Surrogate-model predictions

ML-HSE06 hybrid DFT predicts that rhenium replacing hafnium next to scandium replacing hafnium (Re_Hf–Sc_Hf) in o-HfO₂ (Pca2₁) has a binding energy of the complex for Re_Hf× + Sc_Hf′ -> (Re_Hf–Sc_Hf)′ (positive = bound) of 0.07 eV.
surrogate HSE06 hybrid DFT predicts that boron replacing silicon next to manganese replacing silicon (B_Si–Mn_Si) in 3C-SiC (F4̄3m) has a binding energy of the complex for neutral pair from neutral constituents (positive = bound) of 1.2 eV.
ML-HSE06 hybrid DFT gives beryllium replacing aluminum next to tantalum replacing aluminum (Be_Al–Ta_Al) in alpha-Al₂O₃ (R3̄c) a binding energy of the complex for neutral pair from neutral constituents (positive = bound) of 5.53 eV.
surrogate HSE06 hybrid DFT predicts that chlorine replacing nitrogen next to hafnium replacing aluminum (Cl_N–Hf_Al) in wurtzite AlN (P6₃mc) has a binding energy of the complex for Cl_N× + Hf_Al• -> (Cl_N–Hf_Al)• (positive = bound) of 1.27 eV.
ML-predicted HSE06 hybrid DFT gives barium replacing gallium next to cadmium replacing gallium (Ba_Ga–Cd_Ga) in wurtzite GaN a binding energy of the complex for Ba_Ga× + Cd_Ga′ -> (Ba_Ga–Cd_Ga)′ (positive = bound) of 0.3 eV.
estimated HSE06 hybrid DFT predicts that a substitutional platinum atom next to a substitutional scandium atom (Pt_Si–Sc_Si) in diamond cubic Si has a binding energy of the complex for Pt_Si× + Sc_Si′ -> (Pt_Si–Sc_Si)′ (positive = bound) of 0.88 eV.
estimated HSE06 hybrid DFT gives Ca on Si's site next to S on O's site in alpha-quartz SiO2 (P3221) a binding energy of the complex for Fermi level at the valence band maximum (positive = bound) of 5.18 eV.
estimated HSE06 hybrid DFT gives boron replacing zirconium next to an oxygen vacancy (B_Zr–V_O) in monoclinic ZrO₂ (P2₁/c) a binding energy of the complex for B_Zr′′ + V_O′ -> (B_Zr–V_O)′′′ (positive = bound) of 0.7 eV.